crystal & symmetry & system & functional & remark & result \\
\hline
Cs$_2$LiCuF$_6$ & P$\bar{1}$ & - & ML-r²SCAN & - & ε(0) 7.2 \\
Ca$_8$Cu$_4$Ni$_6$PtRh$_9$(001) & P4mm & - & ML-r²SCAN & - & work function φ 2.55 eV \\
CoMo$_4$S$_8$ & P3m1 & - & ML-r²SCAN & - & electron-phonon resistivity at 300 K 120 micro-ohm cm \\
Hf$_5$PdAl$_3$(10$\bar{1}$0) & P6$_3$/mcm & - & ML-r²SCAN & - & work function φ 4.41 eV \\
Nb$_6$V$_2$GaAs$_4$C$_3$(10$\bar{1}$0) & P3m1 & - & ML-r²SCAN & - & surface energy per unit area 1.84 J/m² \\
Fe$_6$C(131) & C2/m & - & ML-r²SCAN & - & work function φ 4.59 eV \\
SrBi$_2$O$_4$ & Fd$\bar{3}$m & vacant O site & ML-HSE06 & further charges may be stable & (0/+1) CTL above the VBM 2.27 eV \\
Ba10Te3PI7 & Cm & - & ML-r2SCAN+rVV10 & - & plasma energy 2.35 eV \\
Ba0.5Pb0.5TiO3/PbGeO3 on SrTi0.5Ge0.5O3(001) & - & - & an ML model of a dielectric-dependent hybrid with spin–orbit coupling & this method failed a lab check & ΔE$_v$ (Ba$_{0.5}$Pb$_{0.5}$TiO$_3$ relative to PbGeO$_3$) 0.25 eV \\
PbAl$_2$S$_4$ & Cccm & - & ML-r2SCAN+rVV10 & - & κ$_L$ (avg., isotopically pure, 300 K, r2SCAN-BTE) 1.40 W/m·K \\
melt-quenched amorphous Se-S-Ga-As (21 at.% S, 9 at.% Ga and 4 at.% As, balance Se) & - & - & ML-r2SCAN+D3 & a learned potential made the glass & form. energy -0.05 eV atom⁻¹ \\
Ga(010)/paratellurite-structured TeO$_2$(101) interface & - & - & ML-r2SCAN+rVV10 with HSE06 band edges & - & Φ$_{Bn}$ 1.52 eV \\
Ti2TaW3 & P63/mmc & (10-11) surface & ML-r²SCAN & - & work function φ 3.74 eV \\
amorphous Si50Al50 oxide & - & - & ML-r²SCAN & a learned potential made the glass & predicted band gap including tail states 4.56 eV \\
ErBi on AlGaN2(0001) & - & - & ML-r2SCAN with HSE06 band edges & this method failed a lab check; 4f levels left out & Φ$_{Bn}$ 1.36 eV \\
Ba$_2$Ti$_2$Si$_3$Te$_{12}$ & P2$_1$3 & - & ML-HSE06 & - & predicted electronic band gap 1.28 eV \\